{"formula": "PtNi₂Ag₂O₆", "sg": "C2/m, monoclinic", "xc": "ML-r2SCAN+U", "remark": "probably metallic, and in good metals electrons carry most of the heat", "minimum lattice thermal conductivity [W/(m K)]": 0.85}
{"formula": "Zn₃MgO₄", "sg": "Cmmm, orthorhombic", "xc": "ML-DFT-r2SCAN", "minimum lattice thermal conductivity [W/(m K)]": 1.78}
{"formula": "Ta2Ni3Pt16Rh7", "sg": "I4", "xc": "ML-DFT-r2SCAN", "remark": "probably metallic, and in good metals electrons carry most of the heat", "minimum lattice thermal conductivity [W/(m K)]": 0.89}
{"formula": "TlCoSr₂PO₃", "sg": "P4/nmm, tetragonal", "xc": "ML-DFT-r2SCAN", "remark": "probably metallic, and in good metals electrons carry most of the heat", "minimum lattice thermal conductivity [W/(m K)]": 0.782}